Crystal, Symmetry, System, Functional, Remark, Result
calcium yttrium oxide (Ca2Y2O5), C2/m, "neutral oxygen monovacancy, O-rich", ML-r2SCAN, -, defect formation energy 6.98 eV
Na2 S3 Si1, P2_1/c, -, ML-r2SCAN, -, electronic permittivity by r2SCAN 3.65
glassy magnesium yttrium hafnium oxide (Mg0.4Y0.37Hf0.23O1.415), -, -, ML-r²SCAN with HSE06's shift, a learned potential made the glass; this method failed a lab check, predicted Tauc gap 5.39 eV
iron indium boride (Fe2InB2), P-6m2, -, ML-r2SCAN, -, shear modulus 94 GPa
tin telluride (SnTe), P2/m, "(10-1) face, from the bulk band edges", ML-r²SCAN+rVV10, -, ionization potential 4.21 eV
strontium gold silicide (Sr2Au6Si), Fm-3m, (100) face, an ML model of the study of adsorption in HSE06 (starting from r²SCAN's structures), -, adsorption energy of S by HSE06 -1.40 eV
CdGa2Te4, I-4, -, ML-r²SCAN and r²SCAN+rVV10, -, electronic permittivity 8.7
F6 Fr1 Se1, R-3m, -, ML-r2SCAN, -, mean electron mass 7.7 electron masses
Si0.75Ge0.25/Si0.9375Ge0.0625 on Ge(001), -, -, ML-HSE06 with spin–orbit coupling, this method failed a lab check, electron barrier from the first layer into the second -0.15 eV
"KTa0.25Nb0.75O3/NaSbO3 heterojunction, (001) orientation, at the in-plane lattice constant of LSAT", -, -, an ML model of a dielectric-dependent hybrid with spin–orbit coupling, this method failed a lab check, hole barrier from the first layer into the second 0.84 eV
Ba1 Nb2 O8 Si1, P-3m1, -, ML-r2SCAN, -, hole mass 2.29 m_e
Ge impurity in Pd at T = 600 K, -, -, ML-r2SCAN, -, free energy of segregation to grain boundaries -0.60 eV
3C-SiC (110) contacted by Ti3AlC2, -, -, ML-r2SCAN, -, interface energy -0.01 J/m²
Bi2 O11 Te4, P2_1/c, "fluorine-on-oxygen substitution, growth conditions most conducive to defect formation", ML-r²SCAN with HSE06 band edges, further charges may be stable, formation energy with Fermi level in mid gap 0.33 eV
(112)-oriented intermetallic KSn surface, I4_1/acd, -, ML-r2SCAN, -, surface energy 0.26 J/m²
intermetallic TaCu, P4/nmm, -, "ML-r²SCAN, quasi-harmonic to first order", -, mean linear thermal expansion at 300 K by r2SCAN 8.6 10⁻⁶/K